Approximate values: calculated results with some random noise added.

With approximate HSE06, the binding energy (positive = bound) for neutral defects for the B_Si-C_i complex in diamond cubic silicon (No. 227) is about 2.54 eV.
When substitutional In on the Al or Ga site at the AlAs/GaAs(001) heterointerface (1.56×10¹⁴ per cm²) is treated with approximate r²SCAN, the E(Ga site, bulk GaAs) − E(main interface site) is about 0.02 eV.
Our approximate dielectric-dependent hybrid+SOC estimate of the conduction band offset (LaScO3 relative to KNbO3) for the KNbO3/LaScO3 heterojunction on a (001) NdScO3 substrate (remark: this method failed a lab check: barrier for electrons) is about 2.98 eV.
If approximate r²SCAN is used for Zr_i diffusion in calcium fluoride (No. 225, fluorite-type, doubly positive, unpaired electrons: 2) (remark: r2SCAN's barrier changed by -0.58 eV from the smaller supercell to the larger, so it may not be converged in the cell's size; The lowest form's or the saddle's largest moves, in the smaller cell and then in HSE06, add up to over 0.8 Å, so HSE06's value is less sure), the resulting migration barrier for 3D diffusion is about 3.26 eV.
The binding energy (positive = bound) for La_Zr^{-1} + Sr_Zr^{-2} → (La_Zr-Sr_Zr)^{-3} that approximate PBE0 assigns to La on Zr's site next to Sr on Zr's site in monoclinic ZrO2 (P21/c) is -0.2 eV.
Estimated valence band offset (Hg0.0625Mg0.9375S relative to Ge) for the HgxMg1−xS (x = 0.0625)/Ge heterojunction on a (110) Ge substrate (approximate HSE06+SOC): about -2.94 eV.
In approximate HSE06, the binding energy (positive = bound) for Fermi level at the host's own trapped hole's level associated with the Mg_Hf-Sr_Hf complex in monoclinic hafnium oxide (remark: the host may rearrange around Mg_Hf–Sr_Hf(+1); a lower state of Mg_Hf–Sr_Hf(+1) may be missing; the host may rearrange around Mg_Hf(+2); the host may rearrange around Sr_Hf(+2)) is about 0.90 eV.
Modelling Co_i diffusion in scandium oxide (No. 206, bixbyite, singly positive, unpaired electrons: 2) with approximate r²SCAN, one finds that the migration barrier for 3D diffusion is 1.6 eV.
For Ru migration by the vacancy mechanism in Ta (Im-3m, bcc, on Ta's site, paired with a vacancy of Ta), the binding energy of the solute-vacancy pair (positive when bound) at the approximate r²SCAN level of theory is 0.23 eV.
Approximate r²SCAN with HSE06 band edges | AuGa on AlGaN2(000-1) (remark: this method failed its lab check) | EF − Ev at the interface | 2.4 eV
For Al with Cr in solid solution (850 K), the approximate r²SCAN grain boundary segregation free energy is about -0.2 eV.
Modelling diffusion of arsenic-site tellurium via arsenic vacancies in gallium arsenide (No. 216, zinc-blende, doubly positive) (remark: The guest and the vacancy have formal charges of one sign, so they may repel, and be kept together only by the definition; The lowest form's or the saddle's largest moves, in the smaller cell and then in HSE06, add up to over 0.8 Å, so HSE06's value is less sure) with approximate r²SCAN, one finds that the migration barrier for 3D diffusion is about 3.18 eV.
